Task: estimate the ML-r²SCAN+rVV10 with HSE06 band edges result for the BaTiO₃(010) [Amm2]/K₃AuO(110) [Pm3̄m] interface.
Answer: hole barrier from the film into the substrate -2.58 eV